Estimates, from a fitted model

ML-estimated band gap [electronvolts]:
Si3Ir2: 0.94
HfZn5B2O10 (Pnma): 3.75
BiBeNa: 0.51
Mg0.9Hg0.1Br2: 4.46
Mn0.1Co0.9ZrN2: 1.11
BaFe1.79Se1.5O1.5: 0.88
Al0.64Be0.0039In0.1261Ga0.23N: 4.21
RuTa2Na2Se11: 0.99
Bi4GeO9Rb2 (P21): 2.99
rhombohedral BiKTe2 (R-3m): 0.62
CsTiF2S8: 1.78
Ag6VTaSe8: 1.30
In2Nd2IO9: 3.36
SbSeCl0.2Br0.8: 1.83
SrGeN2 (Pna21): 3.39
ReIn2Se4S: 1.11
LiMg0.92Mn0.08Bi: 0.33
Al3Pb3NO10: 3.59
YHfTe4Ag: 0.54
SrZn3O4: 3.39
CuRbBr3: 1.73
SnSb2O7: 3.32
rhombohedral Se0.82Sb0.18 (R-3m): 1.26
TlAgGa2Se4: 1.73